# Properties predicted by machine learning for materials that may not exist (not first-principles results)

formula	space group	method	volume [Å³/atom]
Li2SnBr4	Imma	ML-r2SCAN+U	28.4